At the ML-r2SCAN+rVV10 with HSE06 band edges level, Fm-3m K2Se (111) on top of Pna2_1 BiInO3 (100) shows a valence-band edge of the film above that of the substrate of 0.92 eV.
At the ML-r2SCAN+rVV10 level, ZrO(NO3)2 in P-62m shows a shear modulus of 11.4 GPa.
At the ML-r²SCAN level, RbFr3P2O7 in C222_1 shows a predicted VBM–CBM gap of 4.58 eV.
According to ML-r2SCAN+rVV10, amorphous La-doped HfO2 (6 cation % La) (remark: a learned potential made the glass) has a density (d) of 9.30 g/cm³.